Predictions of a model fitted to DFT for real and hypothetical materials (not first-principles results):

Calculations on the Fm-3m PbS(110)/Fd-3m C(110) heterojunction with ML-r2SCAN+rVV10 with HSE06 band edges yield a band offset VBM(PbS) − VBM(C) of 1.05 eV.
With ML-r2SCAN+rVV10 with HSE06 band edges, we obtain for Fm-3m BaO(100) on P42/nmc ZrO2(001) a band offset VBM(BaO) − VBM(ZrO2) of 3.37 eV.
With ML-r2SCAN+rVV10 with HSE06 band edges, we obtain for the R-3m RbNdSe2(0001)/Pm-3m BaSnO3(110) heterojunction (remark: 4f levels left out) a band offset VBM(RbNdSe2) − VBM(BaSnO3) of 2.95 eV.
With ML-r2SCAN+rVV10 with HSE06 band edges, we obtain for the P63mc BeO(0001)A/Fm-3m K2Pt(110) heterojunction, fit 2 a band offset VBM(BeO) − VBM(K2Pt) of -3.36 eV.